ML estimates for materials that may not exist (not simulated directly).

Sb (01-12)–monolayer BiOI interface
functional: ML-r2SCAN+rVV10
work of separation without relaxation: 0.27 J/m2